# Surrogate-model predictions (not simulated directly)

crystal	functional	ρ$_{mass}$ [g/cc]
amorphous Sb54Al23Sc23 oxynitride with 31% N	an ML model of a learned potential	4.67
amorphous Si69Ta18Sc13 oxynitride with 27% N	an ML model of a learned potential	3.72
a-Y$_{0.97}$La$_{0.03}$O$_{x}$N$_{y}$ (N/(N+O) = 0.1)	an ML model of a learned potential	4.82
a-Ge$_{21}$S$_{79}$	an ML model of a learned potential	2.25